At the ML-r²SCAN+rVV10 level, BaCsNi (space group C2/m) shows an imaginary part of the interband dielectric function at 2 eV of 8.2.
At the ML-r²SCAN level, PaCoSi2 (space group Cmcm) shows an imaginary part of the interband dielectric function at 2 eV of 19.3.
At the ML-r²SCAN level, TiMoGe (space group P-62m) shows an imaginary part of the interband dielectric function at 2 eV of 29.7.
At the ML-r²SCAN level, Ni6InAs (space group P4/mmm) shows an imaginary part of the interband dielectric function at 2 eV of 20.5.
At the ML-r²SCAN level, MnAl2Zn16Ni3 (space group P-3m1) shows an imaginary part of the interband dielectric function at 2 eV of 29.3.
According to ML-r²SCAN, Mg6Sb2B (space group Fm-3m) has an imaginary part of the interband dielectric function at 2 eV of 22.6.
At the ML-r²SCAN level, NFe2Ir (space group P4/mmm) shows an imaginary part of the interband dielectric function at 2 eV of 27.7.
According to ML-r²SCAN, Mg3Zn2Ga4 (space group C2/m) has an imaginary part of the interband dielectric function at 2 eV of 43.3.
According to ML-r²SCAN+rVV10, HfTa2Se4S2 (space group Pm) has an imaginary part of the interband dielectric function at 2 eV of 2.95.
According to ML-r²SCAN, Tb2Ag2Zn15 (space group R-3m) has an imaginary part of the interband dielectric function at 2 eV of 19.9.
According to ML-r²SCAN, Sc2Mn2Zn3 (space group C2/m) has an imaginary part of the interband dielectric function at 2 eV of 16.9.
According to ML-r²SCAN, HfTaMo (space group Imma) has an imaginary part of the interband dielectric function at 2 eV of 33.7.
At the ML-r²SCAN level, Zr6PtBi2 (space group P-62m) shows an imaginary part of the interband dielectric function at 2 eV of 21.5.
According to ML-r²SCAN, Sr2MgGa3 (space group Fmmm) has an imaginary part of the interband dielectric function at 2 eV of 14.3.
According to ML-r²SCAN, CoIrIn2 (space group Fm-3m) has an imaginary part of the interband dielectric function at 2 eV of 18.2.
According to ML-r²SCAN, In10Sn2Mo3 (space group I4/mmm) has an imaginary part of the interband dielectric function at 2 eV of 26.5.